These calculated values have been blurred a little, so none is exact.

In the approximate HSE06 description of Mg on Ti's site next to interstitial H in rutile TiO2 (P42/mnm) (remark: sensitive to the host's soft mode), the pair binding energy (neutral defects, energy cost of separating the pair) is about 2.57 eV.
When Hf on Ge's site next to Si on Ge's site in α-quartz GeO2 (P3121) is treated with approximate HSE06, the pair binding energy (neutral defects, energy cost of separating the pair) is about -0.37 eV.
Q: What is the approximate HSE06 pair binding energy (neutral defects, energy cost of separating the pair) for interstitial oxygen paired with a hydrogen interstitial defect in ordered Hf0.5Zr0.5O2 (Pc, chemically ordered alloy)? A: about 2.7 eV.
For reference, the approximate HSE06 pair binding energy (neutral defects, energy cost of separating the pair) for a zirconium atom occupying a silicon lattice site paired with an aluminum atom occupying a silicon lattice site in α-quartz SiO2 (P3_221) is 0.4 eV.
For reference, the approximate HSE06 pair binding energy (neutral defects, energy cost of separating the pair) for a beryllium atom occupying a silicon lattice site paired with an arsenic atom occupying a silicon lattice site in 4H-SiC is 3.51 eV.
We consider interstitial H next to interstitial O in β-Si3N4 (P63/m), for which the approximate HSE06 pair binding energy (neutral defects, energy cost of separating the pair) is 3.26 eV.
In this work, the pair binding energy (neutral defects, energy cost of separating the pair) for a zirconium atom occupying a hafnium lattice site paired with a strontium atom occupying a hafnium lattice site in monoclinic HfO2 (P2_1/c) (remark: the host may rearrange around Sr_Hf(0)) at the approximate HSE06 level is -0.88 eV.
Note that the approximate HSE06 pair binding energy (neutral defects, energy cost of separating the pair) for a missing silicon atom paired with a phosphorus atom occupying a germanium lattice site in zinc blende Si0.5Ge0.5 (chemically ordered alloy) is about 1.43 eV.
